| Compound | Symmetry | Case | Functional | Remark | Result |
|---|---|---|---|---|---|
| La<sub>4</sub>Al<sub>4</sub>In<sub>16</sub>Pd<sub>5</sub> | P1 | - | ML-PBEsol with spin–orbit coupling | - | phonon-limited resistivity at 300 K 50 μΩ cm |
| Sr3PdPt2Sn3 | P4 | (102) surface | ML-r²SCAN | - | work function 3.2 eV |
| CaCuSeF | P4/nmm | copper on the calcium site, in the growth limit that most favours this defect | ML-r2SCAN with HSE06 band edges | further charges may be stable | formation energy with Fermi level in mid gap 0.3 eV |
| HfRhCuIn | F-43m | - | ML-r²SCAN | - | shear modulus 44 GPa |
| Cd<sub>0.625</sub>Hg<sub>0.375</sub>S/In<sub>0.0625</sub>Al<sub>0.5625</sub>Ga<sub>0.375</sub>As heterostructure, coherently strained to (001)-oriented GaAs | - | - | ML-HSE06 with spin–orbit coupling | this method failed a lab check | hole barrier from the first layer into the second -0.7 eV |
| La2AlO2Se2 | P2/m | at 300 K | ML-r²SCAN | - | isotopically pure lattice thermal conductivity 5 W/(m K) |
| Hf<sub>10</sub>Ti<sub>5</sub>Zn<sub>9</sub>In<sub>6</sub>Ir<sub>15</sub> | P1 | - | ML-r²SCAN | - | estimated band gap 0.0 eV |
| a-Zr<sub>0.8</sub>Sr<sub>0.2</sub>O<sub>1.1</sub>N<sub>0.47</sub> gate dielectric on 4H-SiC | - | - | ML-r2SCAN with hybrid band edges | a learned potential made the glass; this method failed a lab check | electron barrier -0.1 eV |
| SrLa<sub>2</sub>AlN(102) slab | P4/mmm | - | ML-r2SCAN+rVV10 | - | surface energy 0.9 J/m2 |
| glassy B<sub>30</sub>Ti<sub>41</sub>Zr<sub>29</sub> | - | - | ML-r²SCAN | a learned potential made the glass | formation energy -0.2 eV/atom |
| hexagonal Sm(0001)/foordite SnNb<sub>2</sub>O<sub>6</sub>(001) | - | - | ML-r2SCAN+rVV10 with HSE06 band edges | this method failed a lab check; 4f levels left out | electron barrier 0.3 eV |
| Fe<sub>2</sub>Co<sub>2</sub>Al<sub>7</sub>(301) slab | I4/mmm | - | an ML model of the study of adsorption in HSE06 (starting from r2SCAN+rVV10's structures) | - | adsorption energy of H by HSE06 -0.8 eV |